Estimates, from a fitted model

For each compound: ML-estimated refraction index; ML-estimated formation enthalpy [eV per atom]; ML-estimated total thermal conductivity [W m⁻¹ K⁻¹]
CuF<sub>2</sub>H<sub>4</sub>Hg<sub>2</sub>O<sub>4</sub> | 1.80 -1.0 1.3
F<sub>2</sub> | 1.41 -0.22 2.3
ClH<sub>4</sub>P | 1.69 -0.32 2.4
As<sub>3</sub>Cd<sub>3</sub>Pr | 4.28 -0.57 1.8
KLiO<sub>4</sub>Se (#173) | 1.51 -1.7 1.6
K1.94Rb0.06PtCl6 (Fm-3m) | 1.81 -1.4 0.9
F<sub>4</sub>FeLi | 1.55 -2.8 3.9
Br<sub>2</sub>Cl<sub>2</sub>Cs<sub>2</sub>Cu | 1.80 -1.6 0.67
Mg<sub>0.0336</sub>Zn<sub>0.0224</sub>Hf<sub>0.056</sub>Al<sub>0.888</sub>N | 2.16 -1.6 11
NaTa4N7 | 3.33 -1.1 7.2
GdH<sub>8</sub>LiO<sub>20</sub>Re<sub>4</sub> | 1.77 -1.7 1.6
F<sub>3</sub>H<sub>4</sub>MgN | 1.39 -1.9 3.4
Mg<sub>2</sub>O<sub>12</sub>Rb<sub>2</sub>Se<sub>3</sub> | 1.60 -1.7 1.8
B<sub>2</sub>Be<sub>3</sub>O<sub>18</sub>Si<sub>6</sub> | 1.57 -3.1 7.0
Ca2CdP2(H2O5)2 | 1.65 -2.3 1.5
TeCO3 | 1.95 -1.1 2.1
Ba<sub>2</sub>N<sub>6</sub>Si<sub>2</sub>Sr<sub>3</sub> | 2.30 -1.2 1.7
AlAs<sub>5</sub>Zn<sub>6</sub> | 3.54 -0.34 2.6
Ca<sub>0.38</sub>Sr<sub>0.3069</sub>Cs<sub>0.0031</sub>Ba<sub>0.31</sub>F<sub>2</sub> | 1.45 -4.2 2.0
InNa<sub>3</sub>O<sub>7</sub>PRh | 1.81 -2.0 1.8
AlSe | 2.66 -1.0 14
Na<sub>2</sub>O<sub>4</sub>P<sub>2</sub> | 1.55 -2.2 3.1
Mn2Cs2HgS3O13 | 1.64 -1.8 1.3
Zn<sub>0.9761</sub>Cd<sub>0.0099</sub>S<sub>0.755</sub>Sb<sub>0.259</sub> (#216) | 2.63 -0.74 4.2